ML-GW (G0W0 from r2SCAN) predicts that NaMgTlO2 [Pbcm] has an estimated band gap of 3.19 eV.
ML-DFT-r2SCAN gives Ca2Hf3Zr9N18 [P-31m] an estimated band gap of 0.00 eV.
ML-HSE06 with spin–orbit coupling predicts that the junction between AlGaAs (Al content 62.5%) and InAlAs (In content 75%), pseudomorphic on GaAs(001) (remark: this method failed a lab check) has a valence band offset E_v(Al0.625Ga0.375As) − E_v(In0.75Al0.25As) of -0.46 eV.
ML-r2SCAN+U predicts that the (011) face of kotoite-type Mn3(BO3)2 (from the bulk band edges) has a valence band maximum below the vacuum level of 5.19 eV.
ML-DFT-HSE06 predicts that an Al substitutional on Si in RuSi [P213] (remark: further charges may be stable) has a (0/1-) charge transition level above the VBM of 0.01 eV.
ML-DFT-r2SCAN gives MoIn [Pnma] a room-temperature resistivity of 39.3 μΩ·cm.
ML-DFT-r2SCAN gives the Ta–Er exchange defect in TaEr4S8 [F-43m] (charge: 0) a site-exchange energy for two neighboring atoms of 1.30 eV.
ML-DFT-r2SCAN predicts that Zr and Sc on each other's sites in ScZr3C4 [P21/m] (charge: 0) has a site-exchange energy for two neighboring atoms of -0.16 eV.